{"formula": "C4H6O6", "sg": "P21", "xc": "ML-r2SCAN+rVV10 shifted to the HSE06 gap", "double refraction for 589 nm light": 0.089}
{"formula": "Li8TiO6", "sg": "P6_3cm, hexagonal", "xc": "ML-r2SCAN", "maximum longitudinal piezoelectric stress coefficient [C m⁻²]": 0.15}
{"formula": "Tl5Cu3(P2S6)2", "sg": "C2/c", "xc": "ML-r2SCAN+rVV10", "electron effective mass mn* (density of states) [m_e]": 1.89}
{"formula": "Gd3Ta2H3O9", "sg": "Pnma", "xc": "ML-r2SCAN+U", "transverse sound velocity [km s⁻¹]": 2.82}
{"formula": "RbLiTbSmO4", "sg": "Ibca, orthorhombic", "xc": "ML-r2SCAN", "maximum phonon wavenumber [cm⁻¹]": 647}
{"formula": "Y2Ga5", "sg": "C2/m, monoclinic", "xc": "ML-r2SCAN", "B [GPa]": 78}
{"formula": "orthorhombic SrH2(001)/tetragonal AgGaS2(110) interface", "xc": "ML-r2SCAN+rVV10", "shortest distance across the interface [Å]": 1.60}
{"formula": "Zn7FeB2Ir3Au", "sg": "P4_2/m, tetragonal", "xc": "ML-r2SCAN", "cell volume per atom [A^3/atom]": 13.1}
{"formula": "ScGaGe", "sg": "P3_212, trigonal", "xc": "ML-r2SCAN", "width of the photon-energy range with hyperbolic dispersion [eV]": 0.000}
{"formula": "NbMnNiIr", "sg": "F-43m, cubic", "xc": "ML-r2SCAN", "reflectivity at 450 nm [%]": 56.5}
{"formula": "SrAl2Pd3", "sg": "P-3m1, trigonal", "xc": "ML-r2SCAN", "reflectivity at 550 nm [%]": 66.3}
{"formula": "PrAl3(BTe3)4", "sg": "C2/c, monoclinic", "xc": "ML-r2SCAN", "remark": "4f levels left out", "estimated direct-gap volume deformation potential aV [eV]": 1.19}
{"formula": "Ca3Cr4Cu9O24", "sg": "Cmmm, orthorhombic", "case": "at 300 K", "xc": "ML-r2SCAN+U", "lattice thermal conductivity (kL) [W/m·K]": 2.21}
{"formula": "TaTi4Sn2Ge2Mo2", "sg": "P3m1, trigonal", "xc": "ML-r2SCAN", "interband ε2 at 1.5 eV": 27.9}
{"formula": "SrMg2ZnP4", "sg": "P3m1", "xc": "ML-HSE06", "estimated Eg (with SOC) [eV]": 0.84}
{"formula": "C6Au18FeHgN4S5Sb2", "sg": "P-1", "xc": "ML-r2SCAN+rVV10", "band gap pressure coefficient [meV/GPa]": -37}